Estimated by a model fitted to DFT

ML-predicted r2SCAN+rVV10 run on film of cubic ruthenium aluminide (110) on rhombohedral boron subphosphide (10-11) (remark: this method failed a lab check: work of separation) finished: work of separation = 4.5 J/m²
ML-predicted r2SCAN+rVV10 run on film of hexagonal zirconium (10-10) on tetragonal barium hydride iodide (001) (remark: this method failed a lab check: work of separation) finished: work of separation = 0.7 J/m²
ML-predicted r2SCAN+rVV10 run on film of L21 Co2MnGe (110) on rhombohedral aluminum fluoride (10-14) (remark: this method failed a lab check: work of separation) finished: work of separation = 0.5 J/m²
ML-predicted r2SCAN+rVV10 run on film of orthorhombic divanadium carbide (010) on cubic rubidium telluride (111) (remark: this method failed a lab check: work of separation) finished: work of separation = 1 J/m²
ML-predicted r2SCAN+rVV10 run on Im-3m W(111) on Fd-3m YNi2(111) finished: work of separation = 4.1 J/m²
ML-predicted r2SCAN+rVV10 run on Pmc21 ScAlN2(110) [wurtzite (10-10)] on Imma Ca3GeO(121) finished: work of separation = 1.5 J/m²
ML-predicted r2SCAN+rVV10 run on film of CuAu-I-type platinum manganese (001) on tetragonal barium peroxide (001) (remark: this method failed a lab check: work of separation) finished: work of separation = 3.1 J/m²
ML-predicted r2SCAN+rVV10 run on film of tetragonal molybdenum monoboride (001) on tetragonal magnesium fluoride (110) (remark: this method failed a lab check: work of separation) finished: work of separation = 0.8 J/m²
ML-predicted r2SCAN+rVV10 run on film of A15 trichromium silicide (100) on cubic V3Sn (100) finished: work of separation = 4.4 J/m²
ML-predicted r2SCAN+rVV10 run on film of hexagonal zinc sulfide (10-10) [4H polytype] on rhombohedral thallium bismuth sulfide (01-12) finished: work of separation = 0.6 J/m²
ML-predicted r2SCAN+rVV10 run on film of spinel silver molybdate (110) on tetragonal CdZnTe2 (112) [zincblende (110)] finished: work of separation = 0.8 J/m²
ML-predicted r2SCAN+rVV10 run on film of α-Li3N (10-10) on hexagonal cadmium sulfide (10-10) finished: work of separation = 1.1 J/m²
ML-predicted r2SCAN+rVV10 run on P63/mmc Ru2B3(10-12) on P3121 Te(10-10) (remark: this method failed a lab check: work of separation) finished: work of separation = 2 J/m²
ML-predicted r2SCAN+rVV10 run on film of B2 TbZn (110) on cubic sodium bromide (110) (remark: this method failed a lab check: work of separation) finished: work of separation = 0.7 J/m²
ML-predicted r2SCAN+rVV10 run on P4/mmm TiAlN2(110) [rock salt (100)] on P4/mmm Ba2Nb5O9(001) finished: work of separation = 2.9 J/m²
ML-predicted r2SCAN+rVV10 run on film of α-Ti2Se (110) on Fe2P-type palladium silicide (10-10) finished: work of separation = 3.5 J/m²